Estimated by a model fitted to DFT

We ran ML-HSE06 on F on O's site next to interstitial Cu in monoclinic HfO2 (space group P21/c) and found that its binding energy (positive if they attract) (Fermi level at mid-gap) is -0.09 eV.